At the ML-DFT (r2SCAN) level, the CrMn/amorphous Al$_{2}$O$_{3}$ interface (remark: a learned potential made the glass) shows a work per unit area to separate the interface without relaxation of 2.41 J/m2.
At the ML-r²SCAN with HSE06 band edges level, Cr$_{\mathrm{Ga}}$ in Ga$_{4}$GeO$_{8}$ (C2/m, monoclinic) (in the growth that favours it most) (remark: further charges may be stable) shows a formation energy (E$_{F}$ = E$_{g}$/2) of 0.21 eV.